ZnC2O4N4H6 (space group Pc)
functional: ML-r²SCAN+rVV10
bulk modulus: 33.7 GPa

Al3CuGaGe8Li3N16 (space group P1)
functional: ML-r²SCANh
electronic permittivity: 4.82

Mg5Sb4O15 (space group P-3m1), Cl on O's site
functional: ML-HSE06 hybrid DFT
remark: further charges may be stable
transition level above valence band (+1/0): 3.50 eV

amorphous 56SiO2·44ZrO2
functional: ML-r2SCAN meta-GGA
remark: a learned potential made the glass
static dielectric constant: 9.3

amorphous 75TiO2-13.6Bi2O3-11.4WO3 (mol%)
functional: ML-r²SCAN+rVV10
remark: a learned potential made the glass
density: 5.70 g/cm³

amorphous ZrO2/NbY interface
functional: ML-r2SCAN meta-GGA
remark: a learned potential made the glass
unrelaxed work of separation: 4.21 J/m²

Si2S (space group I-42m), (110) surface
functional: ML-r²SCAN+rVV10
surface energy: 0.71 J/m2

Ag2Cl8Mn3 (space group R-3m)
functional: ML-r²SCAN+U+rVV10
hole mass: 3.21 m_e

AlSb2PtRh (space group P42/mmc), (103) surface
functional: ML-r2SCAN meta-GGA
work function: 4.60 eV

1T-TaSe2/1L-WSe2 contact
functional: ML-r²SCAN+rVV10
unrelaxed work of separation: 0.30 J/m²

Al4InSi4 (space group P42/n)
functional: ML-r2SCAN meta-GGA
plasma frequency: 4.08 eV

Ge4La12SnTe28 (space group P1)
functional: ML-r2SCAN meta-GGA
electron effective mass: 0.83 m_e

NiRu2Y4 (space group R-3m)
functional: ML-r2SCAN meta-GGA
bulk modulus: 85 GPa

Au(100)/1L-WSe2 contact
functional: ML-r²SCAN+rVV10
unrelaxed work of separation: 0.70 J/m²

amorphous Si69Al26Ta5 oxide
functional: ML-r2SCAN meta-GGA
remark: a learned potential made the glass
estimated gap with tail states: 4.37 eV

KO32P12Rb3 (space group Cm)
functional: ML-r2SCAN meta-GGA
hole mass: 23.8 m_e